Surrogate-model predictions

{"compound": "Ga(010) on AlPO4(10−12) (berlinite structure)", "method": "ML-r²SCAN+rVV10", "remark": "this method failed a lab check: a work of adhesion's change between two substrates", "ideal work of separation (W_sep) [J m-2]": 0.45}
{"compound": "LaRu2(110) grown on rhombohedral BaTiO3(11-20)", "method": "ML-r²SCAN+rVV10", "remark": "this method failed a lab check: work of separation", "separation work [J m-2]": 1.93}
{"compound": "Pt2Si(100) grown on InGaO3(11-20)", "method": "ML-r²SCAN+rVV10", "remark": "this method failed a lab check: work of separation", "separation work [J m-2]": 1.82}
{"compound": "Pb(111) grown on W2C(111)", "method": "ML-r²SCAN+rVV10", "separation work [J m-2]": 2.57}
{"compound": "Rh(001) on YPO4(100) (zircon structure)", "method": "ML-r²SCAN+rVV10", "remark": "this method failed a lab check: a work of adhesion's change between two substrates", "ideal work of separation (W_sep) [J m-2]": 1}
{"compound": "TiGa3(001) grown on Sb(0001)", "method": "ML-r²SCAN+rVV10", "separation work [J m-2]": 1.28}
{"compound": "NdCd(100) grown on IrSi(011)", "method": "ML-r²SCAN+rVV10", "separation work [J m-2]": 3.43}
{"compound": "FePd(101) grown on Ti8C5(01-15)", "method": "ML-r²SCAN+rVV10", "separation work [J m-2]": 3.27}
{"compound": "HfSiS(001) grown on Na(111)", "method": "ML-r²SCAN+rVV10", "separation work [J m-2]": 0.61}
{"compound": "Zr2InN(0001) grown on Zr2Ni(101)", "method": "ML-r²SCAN+rVV10", "separation work [J m-2]": 3.23}
{"compound": "β-Co(100) grown on Mg2Sn(111)", "method": "ML-r²SCAN+rVV10", "remark": "this method failed a lab check: work of separation", "separation work [J m-2]": 1.87}
{"compound": "ThP(100) grown on CuAl2(110)", "method": "ML-r²SCAN+rVV10", "separation work [J m-2]": 1.88}
{"compound": "W2C(101) grown on SrZn2P2(0001)", "method": "ML-r²SCAN+rVV10", "remark": "this method failed a lab check: work of separation", "separation work [J m-2]": 2.48}
{"compound": "K(110) grown on MoO3(100)", "method": "ML-r²SCAN+rVV10", "remark": "this method failed a lab check: work of separation", "separation work [J m-2]": 2.55}
{"compound": "Tc(10-10) grown on tetragonal BaTiO3(110)", "method": "ML-r²SCAN+rVV10", "remark": "this method failed a lab check: work of separation", "separation work [J m-2]": 1.63}
{"compound": "CoGa3(100) grown on YIr2(111)", "method": "ML-r²SCAN+rVV10", "separation work [J m-2]": 3.88}